Predictions of a model fitted to DFT (not calculations):

ML-r²SCAN + SOC predicts that monoclinic NpK3Cs2O6 (C2/m) has a CB spin-splitting coefficient α of 0.0000 eV Å.

ML-DFT-r2SCAN predicts that ZrTaIr (P21/m) has a position of the lowest plasmon resonance of 16.6 eV.

ML-r²SCAN shifted to the HSE06 gap predicts that monoclinic CrCuSrSe3 (P2_1/m) has a n at 589 nm of 3.39.

ML-DFT-r2SCAN gives Ba3LaY4In4 (Pmm2) a R at λ = 650 nm of 52.0 %.

ML-r²SCAN+rVV10 predicts that orthorhombic BiLa2Te (Pbcm) has a volume of 35.3 A^3/atom.

ML-DFT-HSE06 predicts that monoclinic Pb2Ti2Na3O17 (P2) has a birefringence of 0.277.

ML-r²SCAN+rVV10 predicts that V(100) [Im-3m] grown on Zr5Te4(110) [I4/m] has a shortest nearest-neighbor distance across the interface of 2.63 Å.

ML-DFT-r2SCAN predicts that CaPt4Au8 (I4/mmm) has a universal anisotropic index of 1.15.

ML-DFT-r2SCAN gives Ba3In8 (Immm) a bulk modulus of elasticity of 34 GPa.

ML-DFT-r2SCAN predicts that rhombohedral CaZnSi5Mo27Rh (R-3m) has a mean imaginary dielectric constant ε₂ due to interband transitions at wavelengths of 800 to 2500 nm of 59.2.

ML-r²SCAN+U+rVV10 shifted to the HSE06 gap predicts that cubic SrK6Cl8 (Fm-3m) has a photovoltaic efficiency limit of a 0.5 μm film from direct optical transitions of 0.0 %.

ML-DFT-r2SCAN gives Sc3Ag6Pd3Au4 (Cmcm) a real part of the dielectric function at 633 nm of -3.3.